Estimated by a model fitted to DFT

Within ML-estimated HSE06, Cu at a site normally held by Hf with substitutional Zr on the Hf site as its nearest neighbour in monoclinic HfO2 (P21/c) is found to have a charge-neutral pair binding energy of 0.09 eV.
Within surrogate HSE06, substitutional Sc on the Al sublattice beside Sb on the Al site in θ-Al2O3 (remark: shallow levels aren't counted) is found to have a 0/-2 level, VBM-referenced of 6.1 eV.
Within ML-HSE06, the nearest-neighbour configuration of the Au_C substitutional defect and one Si atom in place of a host C atom in 4H-SiC (P63mc) is found to have a binding energy at E_F = mid-gap of 0.56 eV.
Within estimated HSE06, the nearest-neighbour configuration of an extra F atom between lattice sites and the Be-on-Ga substitution in β-Ga2O3 (remark: shallow levels aren't counted) is found to have a transition level above valence band (-1/-2) of 2.2 eV.
Within ML-predicted HSE06, a nearest-neighbor pair of a Zr_In substitution and substitutional Mg on the In sublattice in zinc-blende InP (F-43m) is found to have a binding energy (positive if they attract) (Mg_In(-1) + Zr_In(+1) → Mg_In–Zr_In(0)) of 0.28 eV.
Substitutional Sb on the Ga sublattice next to a vacant N site in wurtzite GaN (P63mc) was studied in ML-estimated HSE06, where its binding energy of the pair in charge state +1 equals 2.5 eV.
Al replacing a Mo atom next to F on the S site in 2H-MoS2 (P63/mmc) was studied in estimated HSE06, where its binding energy, neutral complex from neutral partners equals 1.86 eV.
Within estimated HSE06, substitutional Zn on the Si site immediately neighbouring one Na atom in an interstitial position in diamond cubic Si (remark: shallow levels aren't counted) is found to have a 0/-1 level, VBM-referenced of 0.26 eV.
The O_i defect paired with the Sc-on-Zr substitution at nearest-neighbour distance in monoclinic ZrO2 (P21/c) was studied in ML-estimated HSE06 (remark: shallow levels aren't counted), where its transition level below conduction band (+1/0) equals 3.93 eV.